Estimates, from a fitted model

For each compound: ML-estimated bandgap [eV]; ML-estimated enthalpy of formation [eV per atom]
Rb6Ge3Hg2I22 | 1.6 -0.84
RbBa2SnS4F | 3.0 -1.98
Ga0.91Sb0.9Hg0.1Te0.09 | 0.61 -0.21
Cs3Sc2K3S7 | 3.0 -1.68
FeBa3Se4Cl | 1.3 -1.88
Nd4Ti(SO)4 | 1.2 -3.02
PBi(SeO4)2 | 3.8 -1.45
TlScSe2O6 | 4.5 -1.71
Cu0.98Mn0.02Br2O6 | 2.7 -0.17
Ca2YbSbO6 | 3.4 -3.03
LuNdO3 (Pnma) | 5.5 -3.82
Sb2SnO6 | 2.8 -1.64
Na2Ge2Zn2S7 | 3.0 -0.88
Na2S0.5Cu0.5O4 | 2.1 -1.58
ZrCuNaS3 | 1.5 -1.39
Sn0.21Ca0.79Se | 1.9 -1.81